{"compound": "BaMn2O6", "space_group": "P4/mmm", "method": "ML-r²SCAN", "transverse sound speed [km/s]": 3.21}
{"compound": "Ca5Ru4", "space_group": "C2/m", "method": "ML-r²SCAN", "transverse sound speed [km/s]": 2.30}
{"compound": "NiInVF6", "space_group": "C2", "method": "ML-r2SCAN+U", "transverse sound speed [km/s]": 1.76}
{"compound": "Mg6RuTe2", "space_group": "Imma", "method": "ML-r²SCAN", "transverse sound speed [km/s]": 2.19}
{"compound": "CrGaIrO6", "space_group": "C2/c", "method": "ML-r2SCAN+U", "transverse sound speed [km/s]": 3.76}
{"compound": "Mg2ZrFeCo4", "space_group": "P4/mmm", "method": "ML-r²SCAN", "transverse sound speed [km/s]": 3.33}
{"compound": "La2Pd4CuGa3", "space_group": "P-4m2", "method": "ML-r²SCAN", "transverse sound speed [km/s]": 1.42}
{"compound": "InAsSe3", "space_group": "P63mc", "method": "ML-r2SCAN+rVV10", "transverse sound speed [km/s]": 1.79}
{"compound": "La4GaCu4Si9Pt2", "space_group": "I-4m2", "method": "ML-r²SCAN", "transverse sound speed [km/s]": 2.94}
{"compound": "Cr3ZnF", "space_group": "P-43m", "method": "ML-r²SCAN", "transverse sound speed [km/s]": 3.06}
{"compound": "Ca4Cu3H14", "space_group": "P-62m", "method": "ML-r²SCAN", "transverse sound speed [km/s]": 3.42}
{"compound": "BeSi4Te8", "space_group": "C2/m", "method": "ML-r2SCAN+rVV10", "transverse sound speed [km/s]": 1.49}